Machine-learning estimates, not calculations

Crystal & Theory & Remark & Work of separation [J/m²] \\
\hline
tetragonal TiH2 (112) with a cubic AuZn (100) overlayer & surrogate r2SCAN+rVV10 & - & 2.26 \\
cubic LaRu2 (100) with a hexagonal PtSb (10-10) overlayer & surrogate r2SCAN+rVV10 & - & 2.54 \\
Fm-3m Cs2ZrCl6(100) on P43212 ZnP2(001) & surrogate r2SCAN+rVV10 & - & 0.21 \\
AlB2-type ThNi2 (0001) with a hexagonal CrSb (10-10) overlayer & surrogate r2SCAN+rVV10 & - & 3.24 \\
Fm-3m VH2(111) on P-31m BaSb2O6(10-11) & surrogate r2SCAN+rVV10 & this method failed a lab check: work of separation & 1.86 \\
rhombohedral BaNiF6 (10-10) with a tetragonal MoSi2 (001) overlayer & surrogate r2SCAN+rVV10 & this method failed a lab check: work of separation & 2.91 \\
rhombohedral Bi4Se3 (0001) with an orthorhombic Cu2SnTe3 (101) overlayer & surrogate r2SCAN+rVV10 & - & 0.46 \\
rhombohedral NaInS2 (10-14) with a trigonal CaZn2P2 (10-11) overlayer & surrogate r2SCAN+rVV10 & - & 0.8 \\
fcc Ni (100) with a cubic TiRu (110) overlayer & surrogate r2SCAN+rVV10 & - & 4.86 \\
cubic GaAs (110) with a tetragonal Nb5Se4 (100) overlayer & surrogate r2SCAN+rVV10 & this method failed a lab check: work of separation & 0.41 \\
antiperovskite Ti3InN (111) with a tetragonal NbP (101) overlayer & surrogate r2SCAN+rVV10 & - & 3.53 \\
cubic Sc3InN (110) with a cubic YbHg (111) overlayer & surrogate r2SCAN+rVV10 & - & 1.9 \\
cubic RhSi (100) with a D022 NbGa3 (112) overlayer & surrogate r2SCAN+rVV10 & - & 2.57 \\
tetragonal AgLaOS (102) with a monoclinic BiSe2 (100) overlayer & surrogate r2SCAN+rVV10 & - & 0.77 \\
4H-CdBr2 (0001) with a fcc Au (111) overlayer & surrogate r2SCAN+rVV10 & this method failed a lab check: work of separation & 0.37 \\
trigonal TiSe2 (0001) with a hexagonal Pt2Ge (10-10) overlayer & surrogate r2SCAN+rVV10 & - & 0.94 \\
tetragonal TaAs (103) with a cubic ScPt3 (110) overlayer & surrogate r2SCAN+rVV10 & - & 3.18 \\
orthorhombic CaSc2O4 (001) with a trigonal Ni2In3 (01-11) overlayer & surrogate r2SCAN+rVV10 & this method failed a lab check: work of separation & 1.05 \\
WC-type ZrTe (11-20) with a hexagonal Nb2GaC (0001) overlayer & surrogate r2SCAN+rVV10 & - & 2.74 \\
cubic TbHg (110) with a hexagonal Zr (10-10) overlayer & surrogate r2SCAN+rVV10 & - & 2.81 \\
cubic AgCl (110) with a cubic ScPt3 (100) overlayer & surrogate r2SCAN+rVV10 & this method failed a lab check: work of separation & 1.92 \\
cubic InAs (111)A with a hexagonal Mg (0001) overlayer & surrogate r2SCAN+rVV10 & this method failed a lab check: work of separation & 1.13 \\
Ru(0001) on Sr-ended SrZrO3(010) (orthorhombic perovskite structure) & surrogate r2SCAN+rVV10 & this method failed a lab check: a work of adhesion's change between two substrates & 1.11 \\
tetragonal Na2HgO2 (001) with a cubic TiRu (100) overlayer & surrogate r2SCAN+rVV10 & this method failed a lab check: work of separation & 4.29 \\
α-B6O (0001) with a CsCl-type TlCl (110) overlayer & surrogate r2SCAN+rVV10 & - & 0.95 \\
orthorhombic Pt2Ge3 (100) with a trigonal Ta2C (0001) overlayer & surrogate r2SCAN+rVV10 & - & 3.98 \\
cubic TmMg (100) with a hexagonal WC (10-11) overlayer & surrogate r2SCAN+rVV10 & - & 3.64 \\
orthorhombic CaAg (111) with a cubic VN (100) overlayer & surrogate r2SCAN+rVV10 & - & 1.45 \\
cubic OsSi (110) with a cubic MgAg (110) overlayer & surrogate r2SCAN+rVV10 & this method failed a lab check: work of separation & 2.86 \\
Pnma Ba3GeO(010) on Pa-3 FeS2(100) & surrogate r2SCAN+rVV10 & - & 1.12 \\
cubic HfC (100) with a bcc K (100) overlayer & surrogate r2SCAN+rVV10 & - & 0.55 \\
C2/c BiVO4(110) on Fm-3m KF(100) & surrogate r2SCAN+rVV10 & - & 0.33 \\